Machine-learning estimates, not calculations

Q: What does ML-predicted HSE06 give for interstitial H and W on the Zn sublattice on neighbouring sites in crystalline InGaZnO4, with Ga and Zn ordered in rows (remark: shallow levels aren't counted)?
A: The (+5/+4) level measured from the valence band maximum is 1.37 eV.

Q: What does ML-estimated HSE06 give for the In_Zr-Mg_Zr pair in monoclinic ZrO2 (P21/c) (remark: shallow levels aren't counted)?
A: The location of ε(+1/0) above the valence band edge is 0.57 eV.

Q: What does ML-predicted HSE06 give for a single Sb atom replacing Ga paired with the La_Ga substitutional defect at nearest-neighbour distance in zinc-blende GaP (remark: shallow levels aren't counted)?
A: The position of the +2/0 level above the VBM is 1.27 eV.

Q: What does surrogate HSE06 give for the B_Zr-O_i pair in HfZrO4 (Pc) (an ordered alloy) (remark: shallow levels aren't counted)?
A: The transition level above valence band (+2/+1) is 0.81 eV.

Task: estimate the estimated HSE06 result for a complex of As on the Al site and Zn replacing an Al atom in rhombohedral LaAlO3 (R-3c) (remark: shallow levels aren't counted).
Answer: -1/-3 thermodynamic level (from VBM) 4.9 eV

Q: What does estimated HSE06 give for the Se_O-Cu_i pair in cubic Sc2O3 (Ia-3) (remark: shallow levels aren't counted)?
A: The E(+2/+1) − E_VBM is 2.29 eV.

Task: estimate the ML-estimated HSE06 result for substitutional Zr on the Al site in the first coordination shell of the Re_Al substitutional defect in wurtzite AlN (P63mc) (remark: shallow levels aren't counted).
Answer: E(-1/-2) − E_VBM 5.43 eV

Task: estimate the ML-HSE06 result for a nearest-neighbor pair of Mn on the Ti site and substitutional Ga on the O sublattice in rutile TiO2 (remark: shallow levels aren't counted).
Answer: ε(+6/+5) referenced to the valence band edge 0.66 eV

Q: What does surrogate HSE06 give for the 1NN complex of one Zr atom in place of a host Sr atom with the La-on-Sr substitution in tetragonal SrTiO3 (remark: shallow levels aren't counted)?
A: The thermodynamic +3/+2 level above the valence band is 3.24 eV.

Q: What does ML-estimated HSE06 give for substitutional tungsten on the gallium sublattice paired with an extra, interstitial gallium atom in wurtzite GaN (remark: shallow levels aren't counted)?
A: The position of the +4/+3 level above the VBM is 0.65 eV.

Q: What does estimated HSE06 give for a complex of a single H interstitial and a vacancy on the O sublattice at nearest-neighbour separation in α-quartz SiO2 (remark: shallow levels aren't counted)?
A: The ε(+3/+1) − E_V is 1.3 eV.

Q: What does estimated HSE06 give for the nearest-neighbour configuration of Lu at a site normally held by Ga and an empty Ga lattice site in β-Ga2O3 (remark: shallow levels aren't counted)?
A: The thermodynamic charge transition level (-2/-3) from the valence band is 2.13 eV.

Task: estimate the ML-predicted HSE06 result for interstitial F directly beside the Re-on-Hf substitution in monoclinic HfO2 (P21/c) (remark: shallow levels aren't counted).
Answer: -1/-2 thermodynamic level (from VBM) 5.02 eV

Task: estimate the ML-HSE06 result for a complex of a C atom at an interstitial site and an extra, interstitial Cl atom in θ-Al2O3 (remark: shallow levels aren't counted).
Answer: ε(+3/+2) referenced to the valence band edge 0.79 eV

Q: What does ML-HSE06 give for an extra, interstitial Fe atom beside Mg in place of one Zn atom in zinc-blende ZnS (remark: shallow levels aren't counted)?
A: The transition level above valence band (+1/0) is 2.17 eV.

Q: What does ML-HSE06 give for O in place of one C atom next to interstitial Na in diamond (remark: shallow levels aren't counted)?
A: The transition level above valence band (+1/0) is 2.29 eV.

Task: estimate the estimated HSE06 result for the Ge_Sn-K_Sn pair in rutile SnO2 (P42/mnm) (remark: shallow levels aren't counted).
Answer: transition level above valence band (0/-1) 0.91 eV

Task: estimate the ML-estimated HSE06 result for the first-neighbour pair formed by the Ge_In substitutional defect and Na substituting for In in bixbyite In2O3 (remark: shallow levels aren't counted).
Answer: ε(+1/0) above the valence band maximum 0.58 eV

Task: estimate the surrogate HSE06 result for Cu at a site normally held by Si next to the Sc-on-Si substitution in SiGe, ordered as zinc blende (the real alloy is random) (remark: shallow levels aren't counted).
Answer: transition level above valence band (-2/-3) 0.9 eV

Task: estimate the ML-HSE06 result for the Ca_F-Lu_Ca complex in CaF2 (Fm-3m) (remark: shallow levels aren't counted).
Answer: E(+4/+2) − E_VBM 4.12 eV

Task: estimate the ML-estimated HSE06 result for S at a Si site paired with a Cr_i interstitial in diamond cubic Si (Fd-3m) (remark: shallow levels aren't counted).
Answer: transition level above valence band (+2/+1) 0.1 eV

Task: estimate the ML-predicted HSE06 result for one As atom in place of a host O atom immediately neighbouring the Co_i defect in cubic Y2O3 (remark: shallow levels aren't counted).
Answer: energy of the +3/+2 transition above the valence band top 1.65 eV

Q: What does surrogate HSE06 give for silicon on the carbon site next to substitutional zinc on the silicon sublattice in 4H-SiC (remark: shallow levels aren't counted)?
A: The -1/-2 level, VBM-referenced is 2.11 eV.

Task: estimate the surrogate HSE06 result for Nb on Si's site next to P on Si's site in beta-Si3N4 (remark: shallow levels aren't counted).
Answer: position of the 0/-1 level above the VBM 3.88 eV